A fitted model's guesses

monoclinic Zn<sub>2</sub>V<sub>2</sub>O<sub>7</sub>(021)/tetragonal CuInS<sub>2</sub>(110) junction by ML-r2SCAN+rVV10 with HSE06 band edges → barrier height for holes going from Zn<sub>2</sub>V<sub>2</sub>O<sub>7</sub> to CuInS<sub>2</sub> -2.46 eV
trigonal SrMg<sub>2</sub>Sb<sub>2</sub>(0001)/orthorhombic Ba<sub>2</sub>PdF<sub>6</sub>(100) junction by ML-r2SCAN+rVV10 with HSE06 band edges → barrier height for holes going from SrMg<sub>2</sub>Sb<sub>2</sub> to Ba<sub>2</sub>PdF<sub>6</sub> 3.01 eV
orthorhombic P<sub>2</sub>O<sub>5</sub>(100)/cubic ZnS(110) junction by ML-r2SCAN+rVV10 with HSE06 band edges → barrier height for holes going from P<sub>2</sub>O<sub>5</sub> to ZnS -4.94 eV
tetragonal AgGaS<sub>2</sub>(101)/rhombohedral YOF(0001) junction by ML-r2SCAN+rVV10 with HSE06 band edges → barrier height for holes going from AgGaS<sub>2</sub> to YOF 1.91 eV
Ia-3 La2O3(110) on R-3m NaN3(01-12) by ML-r2SCAN+rVV10 with HSE06 band edges → barrier height for holes going from La<sub>2</sub>O<sub>3</sub> to NaN<sub>3</sub> 0.34 eV
LuSe(0001) (P6<sub>3</sub>/mmc)/zircon-type YVO<sub>4</sub>(100) junction by ML-r2SCAN+rVV10 with HSE06 band edges → barrier height for holes going from LuSe to YVO<sub>4</sub> 3.41 eV
Fm-3m LaP(100) on F-43m CdTe(110) by ML-r2SCAN+rVV10 with HSE06 band edges → barrier height for holes going from LaP to CdTe 0.50 eV
CaFe2O4-type SrY<sub>2</sub>O<sub>4</sub>(001)/monoclinic In<sub>6</sub>S<sub>7</sub>(100) junction by ML-r2SCAN+rVV10 with HSE06 band edges → barrier height for holes going from SrY<sub>2</sub>O<sub>4</sub> to In<sub>6</sub>S<sub>7</sub> -2.33 eV
monoclinic La<sub>2</sub>Si<sub>2</sub>O<sub>7</sub>(001)/anti-Ruddlesden–Popper Ca<sub>4</sub>Bi<sub>2</sub>O(001) junction by ML-r2SCAN+rVV10 with HSE06 band edges → barrier height for holes going from La<sub>2</sub>Si<sub>2</sub>O<sub>7</sub> to Ca<sub>4</sub>Bi<sub>2</sub>O -4.86 eV
cubic Cs<sub>2</sub>SnCl<sub>6</sub>(110)/cubic Rb<sub>2</sub>S(110) junction by ML-r2SCAN+rVV10 with HSE06 band edges → barrier height for holes going from Cs<sub>2</sub>SnCl<sub>6</sub> to Rb<sub>2</sub>S -3.16 eV
orthorhombic Ca<sub>2</sub>SiO<sub>4</sub>(010)/cubic Li<sub>2</sub>S(110) junction, lattice match 3 by ML-r2SCAN+rVV10 with HSE06 band edges → barrier height for holes going from Ca<sub>2</sub>SiO<sub>4</sub> to Li<sub>2</sub>S -1.58 eV
rhombohedral RbHoO<sub>2</sub>(0001)/HfO<sub>2</sub>(010) (Pbca) junction by ML-r2SCAN+rVV10 with HSE06 band edges (remark: 4f levels left out) → barrier height for holes going from RbHoO<sub>2</sub> to HfO<sub>2</sub> 4.60 eV
cubic BaZrO<sub>3</sub>(100)/zircon-type YVO<sub>4</sub>(110) junction, lattice match 2 by ML-r2SCAN+rVV10 with HSE06 band edges → barrier height for holes going from BaZrO<sub>3</sub> to YVO<sub>4</sub> 1.44 eV
trigonal BaSb<sub>2</sub>O<sub>6</sub>(10-11)/rhombohedral InSe(0001) junction by ML-r2SCAN+rVV10 with HSE06 band edges → barrier height for holes going from BaSb<sub>2</sub>O<sub>6</sub> to InSe -2.60 eV
β-ThCl<sub>4</sub>(100)/rhombohedral CsICl<sub>2</sub>(01-12) junction by ML-r2SCAN+rVV10 with HSE06 band edges → barrier height for holes going from ThCl<sub>4</sub> to CsICl<sub>2</sub> -1.43 eV
cubic Mg<sub>2</sub>Sn(111)/cubic ScNiSb(110) junction by ML-r2SCAN+rVV10 with HSE06 band edges → barrier height for holes going from Mg<sub>2</sub>Sn to ScNiSb -0.11 eV